- orthorhombic CuK₂PO₄ (space group Cmcm): ML-HSE06 hybrid DFT net magnetic moment μ 0.000 μ_B/atom
- hexagonal In₃Ni₂Ag₃ (space group P6₃/mcm): ML-r2SCAN meta-GGA Poisson's coefficient ν 0.340
- YbAl5Sn2B6I3 (space group P-4m2): ML-r2SCAN meta-GGA optical absorption per unit volume of a small spherical particle in water between 400 and 700 nm 6.74 μm²/μm³
- tetragonal Pt₅AlIr₄ (space group P4/mmm): ML-r2SCAN meta-GGA saturation magnetization 0.027 T
- Fm-3m LaTe(100) on Pnma BaSi2O5(100): ML-r2SCAN+rVV10 with HSE06 band edges (remark: this method failed a lab check) ΦBp 5.52 eV
- TaIr2Zn (space group C2): ML-r2SCAN meta-GGA S-wave velocity VS 2.46 km/s
- monoclinic Zn₁₁MnSc (space group C2/m): ML-r2SCAN meta-GGA maximum ρλ over the transport axes 29.5 ×10⁻¹⁶ Ω m²
- tetragonal Na₅Te₃ (space group I4/m): ML-r2SCAN+rVV10 in-plane (ab) hole effective mass 3.3 m_e
- VAsO4 (space group P3121): ML-r2SCAN meta-GGA ωLO,max 969 1/cm
- orthorhombic CoNa₅H₈ (space group Cmmm): ML-r2SCAN meta-GGA estimated direct band gap 2.37 eV
- hexagonal Sn₃MgTe₄ (space group P6̄m2): ML-r2SCAN+rVV10 elastic stiffness C11 73 GPa
- tetragonal CuPdZrLa (space group P4/nmm): ML-r2SCAN meta-GGA L* value 77.0
- hexagonal GaNiLa₃S₇ (space group P6₃), T/K = 300: ML-r2SCAN meta-GGA lattice thermal conductivity along the c axis 2.28 W m⁻¹ K⁻¹
- hexagonal Ga₃Ir₂RhZn₃ (space group P6̄2m): ML-r2SCAN meta-GGA S-wave velocity VS 2.18 km/s
- NbP(001) [I4₁md] with a Li(110) [Im3̄m] overlayer, fit 2: ML-r2SCAN+rVV10 shortest interatomic distance across the interface 2.61 Å
- CaCu3SnTc3O12 (space group R-3): ML-r2SCAN+U elastic stiffness C11 362 GPa